Machine-learning estimates, not calculations

Compound	Theory	Interface separation energy [J m⁻²]
C2/c Nb2O5(001) on R-3m RbSmO2(0001)	ML-r²SCAN+rVV10	0.5